At the ML-r2SCAN+rVV10 level, C13H12BrF3O4 [Cc, no. 9] shows an effective mass of electrons of 8 m₀. According to ML-r2SCAN+rVV10, PdIn2I8 [C2/m] has an effective mass of electrons of 2.2 m₀. At the ML-r2SCAN+rVV10 level, AlRb4Cs2I9 [P212121, no. 19] shows an effective mass of electrons of 0.6 m₀. According to ML-DFT-r2SCAN, V2BaO6 [C2/m, no. 12] has an effective mass of electrons of 5 m₀. According to ML-r2SCAN+rVV10, Ba3Si7Ag2Sb14S46 [Pnn2, no. 34] has an effective mass of electrons of 1.4 m₀. According to ML-DFT-r2SCAN, AgV5Th2Ba3O19 [I41/amd, no. 141] has an effective mass of electrons of 7 m₀. According to ML-DFT-r2SCAN, Sn3Ba4O10 [I4/mmm, no. 139] has an effective mass of electrons of 0.3 m₀. At the ML-r2SCAN, without spin-orbit coupling, over all directions level, Sn8Sc16AsN23 [Pm] shows an effective mass of electrons of 0.8 m₀. According to ML-r2SCAN+U, NiPbO2 [C2/c, no. 15] has an effective mass of electrons of 0.7 m₀. At the ML-r2SCAN+rVV10 level, BaMgCa2Te4 [P2/m] shows an effective mass of electrons of 0.4 m₀. According to ML-DFT-r2SCAN, Na2AgAs [Cmcm] has an effective mass of electrons of 0.26 m₀. According to ML-r2SCAN+rVV10, AgBi2O6P [P21, no. 4] has an effective mass of electrons of 1.0 m₀.